Machine-learning estimates, not calculations

surrogate r2SCAN+rVV10 run on Fd-3m SrPd2(100) on P4/nmm LiOH(001) (remark: this method failed a lab check: work of separation) finished: work of separation = 0.9 J/m²
surrogate r2SCAN+rVV10 run on NaYS₂(101̄4) with an YPt₂(110) overlayer (remark: this method failed a lab check: work of separation) finished: work of separation = 1.57 J/m²
surrogate r2SCAN+rVV10 run on CaF₂(110) with a KNbO₃(100) overlayer finished: work of separation = 0.69 J/m²
surrogate r2SCAN+rVV10 run on Pm-3m VTc(111) on R-3m Ca2PI(0001) (remark: this method failed a lab check: work of separation) finished: work of separation = 0.8 J/m²
surrogate r2SCAN+rVV10 run on V(110)/ilmenite-structured MgTiO₃(0001) (remark: this method failed a lab check: a work of adhesion's change between two substrates) finished: work of separation = 2.13 J/m²
surrogate r2SCAN+rVV10 run on P6/mmm LaGa2(0001) on Fm-3m Xe(111) (remark: this method failed a lab check: work of separation) finished: work of separation = 0.25 J/m²
surrogate r2SCAN+rVV10 run on FeSe₂(010) with an Y₂Ti₂O₇(100) overlayer finished: work of separation = 0.8 J/m²
surrogate r2SCAN+rVV10 run on Bi₂Ir₂O₇(100) with a NbSb₂(201̄) overlayer finished: work of separation = 1.41 J/m²
surrogate r2SCAN+rVV10 run on Os(0001) on TaN-ended Ta2N(10−11) (ε-Fe2N structure) (remark: this method has passed no lab check, and failed one on pairs that react) finished: work of separation = 3.81 J/m²
surrogate r2SCAN+rVV10 run on Cmcm Hf3AlN(010) on I4/mmm In(101) finished: work of separation = 3.02 J/m²
surrogate r2SCAN+rVV10 run on K₃P(101̄0) with a MoC(112̄0) overlayer (remark: this method failed a lab check: work of separation) finished: work of separation = 1.21 J/m²
surrogate r2SCAN+rVV10 run on YZn(100) with a β-W(100) overlayer finished: work of separation = 4.24 J/m²
surrogate r2SCAN+rVV10 run on CdTe(100) with a Cu(111) overlayer (remark: this method failed a lab check: work of separation) finished: work of separation = 1.09 J/m²
surrogate r2SCAN+rVV10 run on Fm-3m BaS(100) on Cmce Ba2PdF6(100) finished: work of separation = 0.92 J/m²
surrogate r2SCAN+rVV10 run on rhombohedral InSe(0001) with an Y₃Ge₄(001) overlayer (remark: this method failed a lab check: work of separation) finished: work of separation = 0.69 J/m²
surrogate r2SCAN+rVV10 run on MoB₂(101̄4) with a MgPd(100) overlayer finished: work of separation = 3.11 J/m²